Estimates for ideal, clean interfaces

{"compound": "Co(111) (Fm-3m)/CaPtF6(01-12) (R-3)", "method": "surrogate r2SCAN+rVV10", "remark": "this method failed a lab check: work of separation", "ideal work of separation [J/m^2]": 0.85}
{"compound": "PrMg2(110) (Fd-3m)/CoSi2(110) (Fm-3m)", "method": "surrogate r2SCAN+rVV10", "ideal work of separation [J/m^2]": 2.95}
{"compound": "CdO(100) (Fm-3m)/SrBiO3(10-1) (P2_1/c)", "method": "surrogate r2SCAN+rVV10", "ideal work of separation [J/m^2]": 1.29}
{"compound": "Cmcm TaB(010) on Fm-3m Cu(111)", "method": "surrogate r2SCAN+rVV10", "ideal work of separation [J/m^2]": 4.17}
{"compound": "Mg(0001) (P6_3/mmc)/CuScO2(10-10) (P6_3/mmc)", "method": "surrogate r2SCAN+rVV10", "remark": "this method failed a lab check: work of separation", "ideal work of separation [J/m^2]": 0.96}
{"compound": "Ag2BaSnSe4(001) (I222)/Ba3SiO5(001) (I4/mcm)", "method": "surrogate r2SCAN+rVV10", "ideal work of separation [J/m^2]": 0.93}
{"compound": "Fd-3m TiW(110) [bcc (110)] on Fd-3m MgSc2S4(110)", "method": "surrogate r2SCAN+rVV10", "remark": "this method failed a lab check: work of separation", "ideal work of separation [J/m^2]": 2.06}
{"compound": "P63/mmc AuSn(0001) on I-42d AgGaTe2(101)", "method": "surrogate r2SCAN+rVV10", "remark": "this method failed a lab check: work of separation", "ideal work of separation [J/m^2]": 1.1}
{"compound": "BaPdS2(110) (Cmcm)/CuInS2(101) (I-42d)", "method": "surrogate r2SCAN+rVV10", "ideal work of separation [J/m^2]": 0.61}
{"compound": "PtAl(100) (P2_13)/Ag2BaGeS4(001) (I-42m)", "method": "surrogate r2SCAN+rVV10", "remark": "this method failed a lab check: work of separation", "ideal work of separation [J/m^2]": 1.13}
{"compound": "Pm-3m LuPd(110) on Cmcm Nb2B3(111)", "method": "surrogate r2SCAN+rVV10", "ideal work of separation [J/m^2]": 3.31}
{"compound": "YH2(111) (Fm-3m)/Sr3V2O8(0001) (R-3m)", "method": "surrogate r2SCAN+rVV10", "remark": "this method failed a lab check: work of separation", "ideal work of separation [J/m^2]": 0.57}